Surrogate-model predictions

estimated r2SCAN+rVV10 predicts that P6/mmm ZrB2(0001) on Pm-3m SrMg(111) has a W_sep of 2.93 J/m^2.
estimated r2SCAN+rVV10 predicts that a trigonal SrMg2N2(0001)/rhombohedral NaScO2(0001) stack has a W_sep of 0.55 J/m^2.
estimated r2SCAN+rVV10 predicts that a hexagonal CdSe(11-20)/cubic BeSe(100) stack has a W_sep of 0.92 J/m^2.
estimated r2SCAN+rVV10 predicts that I4/mmm Hf3Te2(001) on I4/m Hf5Te4(100) has a W_sep of 0.39 J/m^2.